Estimated by a model fitted to DFT

Calculations on a nearest-neighbor pair of W in place of one Ga atom and substitutional In on the Ga sublattice in wurtzite GaN [P63mc] with surrogate HSE06 yield a defect-pair binding energy for In_Ga(0) + W_Ga(+2) → In_Ga–W_Ga(+2) of 0.05 eV.